Estimated by a model fitted to DFT

compound & theory & remark & work of separation [J/m²] \\
\hline
Y(0001) on a V-terminated A15-structured V$_{3}$Si(001) substrate & ML-estimated r2SCAN+rVV10 & this method has passed no lab check, and failed one on pairs that react & 3.06 \\
Pnma Co2Si(100) on P63/mmc Tm(10-10) & ML-estimated r2SCAN+rVV10 & - & 4.23 \\
CoSn(0001) [P6/mmm] on ScAl$_{3}$(111) [Pm$\bar{3}$m] & ML-estimated r2SCAN+rVV10 & - & 3.19 \\
AuSn(10$\bar{1}$1) [P6$_{3}$/mmc] on ScGe(111) [Cmcm] & ML-estimated r2SCAN+rVV10 & - & 1.61 \\
C2221 Y3TaO7(100) on P42/nmc ZrO2(100) & ML-estimated r2SCAN+rVV10 & - & 2.25 \\
Ag$_{3}$PS$_{4}$(100) [Pmn2$_{1}$] on Sr$_{3}$SiO$_{5}$(101) [P4/ncc] & ML-estimated r2SCAN+rVV10 & - & 1.01 \\
Cu$_{3}$Sn(100) [Pmmn] on TiIr$_{3}$(111) [Pm$\bar{3}$m] & ML-estimated r2SCAN+rVV10 & - & 3.95 \\
Ta$_{2}$N(11$\bar{2}$$\bar{1}$) [P$\bar{3}$1m] on Li(110) [Im$\bar{3}$m] & ML-estimated r2SCAN+rVV10 & - & 2.33 \\
InSe(0001) [P6$_{3}$/mmc] on BaAl$_{2}$O$_{4}$(0001) [P6$_{3}$22] & ML-estimated r2SCAN+rVV10 & - & 0.28 \\
Pd(110) [Fm$\bar{3}$m] on HoS(100) [Fm$\bar{3}$m] & ML-estimated r2SCAN+rVV10 & - & 2.99 \\
Co$_{2}$B(211) [I4/mcm] on Pt(111) [Fm$\bar{3}$m] & ML-estimated r2SCAN+rVV10 & - & 4.78 \\
PbF$_{2}$(111) [Fm$\bar{3}$m] on KCuO$_{2}$(010) [Cmcm] & ML-estimated r2SCAN+rVV10 & - & 0.21 \\
PdCu$_{3}$(110) [Pm$\bar{3}$m] on TiO$_{2}$(101) [I4$_{1}$/amd] & ML-estimated r2SCAN+rVV10 & this method failed a lab check: work of separation & 1.16 \\
In(101) [I4/mmm] on BaBiO$_{3}$(10$\bar{1}$) [C2/m] & ML-estimated r2SCAN+rVV10 & this method failed a lab check: work of separation & 1.6 \\
R-3m LiPb(11-20) on F-43m GaAs(110) & ML-estimated r2SCAN+rVV10 & this method failed a lab check: work of separation & 0.67 \\
IrGe(001) [Pnma] on ZnP$_{2}$(001) [P4$_{3}$2$_{1}$2] & ML-estimated r2SCAN+rVV10 & this method failed a lab check: work of separation & 1.36 \\